Compound, Theory, Remark, Result
YTaO4(010) covered by Pt3Sn(111), ML-r2SCAN+rVV10 with HSE06 band edges, -, n-SBH 1.6 eV
"glassy Sb–P–S (44 at.% Sb, 12 at.% P and 44 at.% S)", ML-HSE, a learned potential made the glass, estimated E_g excluding tail states 1.8 eV